# Neural-network predictions for known or invented materials

Task: estimate the ML-DFT-r2SCAN result for Zn4Cr6Ga2Co3C3 [#36].
Answer: absorption of a small sphere in water (700 to 1350 nm) 3.96 μm²/μm³